Machine-learning estimates, not calculations

Formula; Method; Remark; W_sep [J m-2]
HfN(100)/NbTe2(20-1); ML-predicted r2SCAN+rVV10; -; 1.6
P-3m1 Sc2C(0001) on P3121 IrGe4(10-11); ML-predicted r2SCAN+rVV10; -; 2.9
Ho(10-10)/NbB(111); ML-predicted r2SCAN+rVV10; -; 3.7
Pt(100)/Ba2PCl(01-12); ML-predicted r2SCAN+rVV10; this method failed a lab check: work of separation; 1
P4/nmm SmSF(001) on Pnma YScO3(100); ML-predicted r2SCAN+rVV10; -; 1
MnTe(0001)/LuVO4(100); ML-predicted r2SCAN+rVV10; -; 0.3
Im-3m Cr(100) on Fm-3m NbC(100); ML-predicted r2SCAN+rVV10; -; 2.7
Cu2GeTe3(010)/Fe3Al(100); ML-predicted r2SCAN+rVV10; -; 2
Ag(001) on SiO2(001) (α-cristobalite structure); ML-predicted r2SCAN+rVV10; this method failed a lab check: a work of adhesion's change between two substrates; 1.1
I41/amd Sn(100) on Fm-3m Co2FeGa(100); ML-predicted r2SCAN+rVV10; -; 2.9
ScB12(111)/MnPS3(001); ML-predicted r2SCAN+rVV10; this method failed a lab check: work of separation; 1
Si(100)/PdSe2(001); ML-predicted r2SCAN+rVV10; -; 1.2
interface between Au(001) and PtCoO2(11−20); ML-predicted r2SCAN+rVV10; this method has passed no lab check, and failed one on pairs that react; 1.9
Ru(10-10)/LaCuO3(01-12); ML-predicted r2SCAN+rVV10; -; 4.1
Cu2MgSiSe4(010)/YOF(0001); ML-predicted r2SCAN+rVV10; -; 0.3
LaMg2(111)/ZnRh2O4(111); ML-predicted r2SCAN+rVV10; this method failed a lab check: work of separation; 3.9